Machine-learning estimates, not calculations

baddeleyite-type hafnium oxide, Al-on-Hf substitution paired with a Te-on-O substitution by estimated HSE06 → binding energy of the complex (Fermi level in the middle of the gap, positive = bound) 1.7 eV
bixbyite In2O3 (Ia-3), C on O's site next to P on In's site by ML-HSE06 → binding energy of the complex (C<sub>O</sub><sup>4+</sup> + P<sub>In</sub><sup>2+</sup> → (C<sub>O</sub>-P<sub>In</sub>)<sup>6+</sup>, positive = bound) -0.09 eV